1. ScPt2Zn3 (R-3m, rhombohedral): ML-r2SCAN reflectance at 450 nm 42.1 %